Rough figures, taken from calculations and perturbed at random

[approximate HSE06] monoclinic ZrO2, Si substituting for Zr and substitutional Ta on the Zr site side by side: binding energy for Si_Zr(0) + Ta_Zr(+1) → Si_Zr–Ta_Zr(+1) = 0.46 eV
[approximate r2SCAN] SnO [P4/nmm], migration of interstitial titanium, tetragonal, charge +2 (remark: r2SCAN's barrier changed by +0.40 eV from the smaller supercell to the larger, so it may not be converged in the cell's size): migration barrier (within the (0 0 1) plane) = 2.15 eV
[approximate HSE06] germanium, nearest-neighbor pair of substitutional S on the Ge sublattice and C replacing a Ge atom: ε(+1/0) − E_V = 0.07 eV
[approximate HSE06] 4H-SiC, complex of substitutional germanium on the silicon sublattice and an oxygen atom occupying a carbon site: transition level for +2/+1 relative to the VBM = 1.73 eV
[approximate HSE06] sapphire (Al2O3), Ga on Al's site next to interstitial Cu (remark: the host may rearrange around Ga_Al–Cu_i(-1); the host may rearrange around Cu_i(-1)): pair binding energy (Ga_Al(0) + Cu_i(-1) → Ga_Al–Cu_i(-1)) = 2.18 eV
[approximate HSE06] α-GaN, Be on Ga's site next to Be on Ga's site: -1/-2 level relative to the VBM = 0.86 eV
[approximate HSE06] wurtzite AlN, first-neighbour pair formed by the Al monovacancy and Zn at a site normally held by Al (remark: Zn_Al–v_Al can rearrange into a lower defect): transition level below conduction band (-1/-2) = 3.14 eV
[approximate HSE06] zinc-blende InP [F-43m], O_P-O_P complex: pair binding energy at total charge +2 = 0.01 eV
[approximate r2SCAN] zircon, ZrSiO4, Ru_i^+2 (remark: At the highest saddle the closed shell isn't the lowest electronic state; If the spin changes on the way, to 2 unpaired electrons, the barrier in r2SCAN could be as low as 1.82 eV; If the spin changes on the way, to 2 unpaired electrons, the barrier in HSE06 could be as low as 1.93 eV): energy barrier for diffusion (excluding formation) (along [0 0 1]) = 2.03 eV
[approximate HSE06] alpha-quartz SiO2 [P3221], C at a Si site beside a C_O substitution: energy gain upon C_O(+2) + C_Si(0) → C_O–C_Si(+2) = 3.56 eV
[approximate HSE06] polar orthorhombic HfO2, C-on-O substitution immediately neighbouring substitutional Y on the Hf site: pair binding energy (C_O(+2) + Y_Hf(-1) → C_O–Y_Hf(+1)) = 0.51 eV
[approximate HSE06] Si-I, nearest-neighbour pair of an extra H atom between lattice sites and N on the Si sublattice: binding energy with pair and constituents neutral = 2.77 eV
[approximate HSE06] beta-Ga2O3 [C2/m], Be_Ga substitutional defect adjacent to a vacant Ga site (remark: Be_Ga–v_Ga(-4) may not be converged; Be_Ga–v_Ga can rearrange into a lower defect): CBM-referenced depth of ε(-3/-4) = 1.96 eV
[approximate HSE06] Si2N2O [Cmc21], Al at a site normally held by Si and the C-on-N substitution on neighbouring sites: binding energy in the neutral charge state = 0.4 eV
[approximate HSE06] β-Si3N4 [P63/m], C substituting for Si and Al at a site normally held by Si side by side: stabilization energy of the pair in Al_Si(0) + C_Si(0) → Al_Si–C_Si(0) = 0.93 eV
[approximate r2SCAN] GeO2 [P42/mnm], interstitial Ag atom, q = +2, rutile, unpaired electrons: 1: energy barrier for diffusion (excluding formation) (along [0 0 1]) = 0.3 eV